Approximate values: calculated results with some random noise added.

Q: What is the approximate DFT-HSE06 association energy for neutral defects (energy cost of separating the pair) for an oxygen vacancy next to a substitutional magnesium impurity at the titanium site in rutile TiO2 (No. 136) (remark: sensitive to the host's soft mode)? A: 5.79 eV.
The value we adopt for the approximate DFT-HSE06 (-4/-2) CTL above the VBM of Zr vacancy in HfZrO4 (Pc, an ordered alloy) (remark: v_Zr can rearrange into a lower defect) is about 1.88 eV.
With approximate DFT-r2SCAN, the migration energy barrier along the [0 0 1] direction for Cu_i migration in SiO2 (No. 154, α-quartz, 1+ charge state) is about 0.3 eV.
Entry for Gd3NbO7(010) (Cmcm) covered by calcium molybdate (001) (I41/a) (remark: 4f levels left out): approximate r2SCAN+rVV10 with HSE06 band edges VBM of CaMoO4 relative to Gd3NbO7 = -2.68 eV.
According to approximate r2SCAN+rVV10 with HSE06 band edges, the VBM of HfSe2 relative to HfSe3 for HfSe3 on HfSe2 (remark: this method failed a lab check: barrier for holes) equals about -0.08 eV.
Our approximate DFT-r2SCAN estimate of the diffusion activation energy Q for diffusion of the Pd_Cu-V_Cu complex in Cu is about 2.3 eV.
In approximate DFT-r2SCAN, the diffusion activation energy Q associated with Au migration by the vacancy mechanism in Ag (Fm-3m, fcc, on Ag's site, paired with a vacancy of Ag) is 1.49 eV.
If approximate HSE06+SOC is used for the AlAsSb (43.75% Sb)/GaAsSb (37.5% Sb) interface (substrate: AlAs0.5625Sb0.4375(001)), the resulting CBM of GaAs0.625Sb0.375 relative to AlAs0.5625Sb0.4375 is -0.63 eV.
Question: For Mg on Hf's site next to Ti on Hf's site in monoclinic HfO2 (P21/c) (remark: Mg_Hf–Ti_Hf(-4) may not be converged), what is the association energy for Mg_Hf′′ + Ti_Hf′′ -> (Mg_Hf–Ti_Hf)′′′′ (energy cost of separating the pair) in approximate DFT-HSE06? Answer: about -0.62 eV.
Note that the approximate DFT-HSE06 metastable (+1/+2) CTL above the VBM for a substitutional sulfur impurity at the oxygen site next to a substitutional magnesium impurity at the hafnium site in m-HfO2 is about 3.3 eV.
System: diffusion of the Se_Te-V_Te complex in ZnTe (neutral charge state); functional: approximate DFT-r2SCAN; 3D migration barrier: about 2.16 eV.
As for a hafnium vacancy next to a substitutional tantalum impurity at the hafnium site in HfZrO4 (No. 7, an ordered alloy) (remark: v_Hf can rearrange into a lower defect), the association energy for Ta_Hf• + V_Hf′′′′ -> (Ta_Hf–V_Hf)′′′ (energy cost of separating the pair) with approximate PBE0 comes out at 0.86 eV.
